Estimates, from a fitted model

"Gd2CdO4","ML-estimated fundamental band gap","3.89 electron-volts"
"ZnSe₀.₂₅S₀.₇₅","ML-estimated fundamental band gap","3.23 electron-volts"